Estimates from a network trained on simulations for possibly hypothetical materials (not simulated directly).

| crystal | space group | theory | conduction-band spin-splitting coefficient α [eV Å] |
|---|---|---|---|
| Ga2Zn4Al6Ti3SiSb16 | #82 | ML-r²SCAN + spin-orbit coupling | 0.1585 |